Machine-learning estimates

* Se15H12FN3S in P21, no. 4: ML-DFT (r2SCAN) r²SCAN bandgap excluding SOC 1.78 eV